| Formula | Space group | System | Theory | E_vac − E_VBM [eV] |
|---|---|---|---|---|
| Th₂CeBa₃As₆ | C2/m | (010) surface | ML-r2SCAN+rVV10 | 3.6 |
| NaGeSbO₅ | C2/c | (110) surface | ML-r2SCAN+rVV10 | 6.9 |